Properties predicted by machine learning for known or invented materials (not simulated directly)

ScIr2 on AlAs(001); ML-r2SCAN with HSE06 band edges (remark: this method failed a lab check); electron barrier 0.64 eV
AlN(0001) covered by Zr$_{3}$Fe; ML-r2SCAN with HSE06 band edges (remark: this method failed a lab check); electron barrier 2.73 eV
Ge(110) covered by ZrGe; ML-r2SCAN with HSE06 band edges (remark: this method failed a lab check); electron barrier 0.53 eV
ScIr on CdZnTe2(001); ML-r2SCAN with HSE06 band edges (remark: this method failed a lab check); electron barrier 0.63 eV
Si(100) covered by HfAl$_{3}$; ML-r2SCAN with HSE06 band edges (remark: this method failed a lab check); electron barrier 0.28 eV
AlAs(110) covered by Ti$_{3}$Pd$_{5}$; ML-r2SCAN with HSE06 band edges (remark: this method failed a lab check); electron barrier 0.82 eV
Ta2B on AlN(10-10); ML-r2SCAN with HSE06 band edges (remark: this method failed a lab check); electron barrier 2.47 eV
β-Ga$_{2}$O$_{3}$(-201) covered by Be$_{2}$Fe; ML-r2SCAN with HSE06 band edges (remark: this method failed a lab check); electron barrier -0.43 eV
MoPt2Si3 on c-BN(001); ML-r2SCAN with HSE06 band edges (remark: this method failed a lab check); electron barrier 3.09 eV
CuZn on Si(110); ML-r2SCAN with HSE06 band edges (remark: this method failed a lab check); electron barrier 0.60 eV
AlGaN$_{2}$(0001) covered by SnP$_{3}$; ML-r2SCAN with HSE06 band edges (remark: this method failed a lab check); electron barrier 1.27 eV
AlP(001) covered by Sc$_{3}$CoC$_{4}$; ML-r2SCAN with HSE06 band edges (remark: this method failed a lab check); electron barrier 0.38 eV
Si(111) covered by Hf$_{5}$Si$_{3}$, with Ti segregated at the interface; ML-r2SCAN with HSE06 band edges (remark: this method failed a lab check); electron barrier 0.38 eV
3C-SiC(100) covered by Rh$_{2}$Si; ML-r2SCAN with HSE06 band edges (remark: this method failed a lab check); electron barrier 0.71 eV
3C-SiC(110) covered by ZrNi; ML-r2SCAN with HSE06 band edges (remark: this method failed a lab check); electron barrier 0.56 eV
CdTe(110) covered by CuGa$_{2}$; ML-r2SCAN with HSE06 band edges (remark: this method failed a lab check); electron barrier 0.26 eV